## HfTiMoCo (No. 99)
ML-r²SCAN results
plasma frequency: 4.62 eV

## WMo2C3 (No. 187)
ML-r²SCAN results
plasma frequency: 4.02 eV